Estimates for ideal, clean interfaces

formula	method	remark	W_sep [J/m2]
Fm-3m MgO(100)/Cmce P(010) interface	ML-r²SCAN+rVV10	-	0.4
I4/mmm In(001)/Pm-3m Ni3Si(100) interface	ML-r²SCAN+rVV10	-	3.39
interface between Pb(001) and BaSO4(100)	ML-r²SCAN+rVV10	this method failed a lab check: a work of adhesion's change between two substrates	0.36
P63/mmc Ru(0001)/Pm-3m ScPd3(111) interface	ML-r²SCAN+rVV10	-	4
P4/nmm PaAs2(001)/Pmmn RuB2(110) interface	ML-r²SCAN+rVV10	-	2.21
P4/mmm CoPt(100)/Fm-3m YH2(110) interface	ML-r²SCAN+rVV10	-	3.75
Fm-3m Al(100)/C2/m In2Ge2O7(110) interface	ML-r²SCAN+rVV10	this method failed a lab check: work of separation	1.86
interface between La(001) and C54-structured TiSi2(001)	ML-r²SCAN+rVV10	this method has passed no lab check, and failed one on pairs that react	2.33
P-3m1 MgBe2N2(0001) on Fm-3m KCl(110)	ML-r²SCAN+rVV10	-	0.29
C2/m Nb6C5(110)/P63/mmc TiSe(10-10) interface	ML-r²SCAN+rVV10	-	2.18
R-3m YOF(0001)/P42/mnm MgSb2O6(001) interface	ML-r²SCAN+rVV10	-	1
R-3m MoB2(10-14) on I4/mmm K2MgH4(001)	ML-r²SCAN+rVV10	this method failed a lab check: work of separation	0.87